formula	functional	remark	interface separation energy [J/m^2]
cubic ZrRh3(110) on top of orthorhombic PrScO3(100)	ML-r²SCAN+rVV10	this method failed a lab check	2.28
anosovite-type Ta3N5(110) on top of orthorhombic CaSO4(010)	ML-r²SCAN+rVV10	this method failed a lab check	0.68
hexagonal NbN(10-10) on top of t-HfO2(001)	ML-r²SCAN+rVV10	this method failed a lab check	1.40
tetragonal Hf2Ge(112) on top of body-centered cubic V(111)	ML-r²SCAN+rVV10	this method failed a lab check	4.61
hexagonal Hf5Si3(10-11) on top of tetragonal Mo5Si3(110), fit 4	ML-r²SCAN+rVV10	this method failed a lab check	4.31
P-6m2 MoC(10-11) on Ama2 Sr2GeSe4(100)	ML-r²SCAN+rVV10	this method failed a lab check	1.55
body-centered cubic Li(110) on top of tetragonal SnO2(100)	ML-r²SCAN+rVV10	this method failed a lab check	3.45
cubic SrO(100) on top of tetragonal BaHfN2(001)	ML-r²SCAN+rVV10	this method failed a lab check	0.61